Predictions of a model fitted to DFT for materials that may not exist

ML-r²SCAN+rVV10 run on C12H11ClN4O in #2 finished: valence-band hole effective mass = 8.8 m₀
ML-DFT (r2SCAN) run on MgTiN2 in #141 finished: valence-band hole effective mass = 0.42 m₀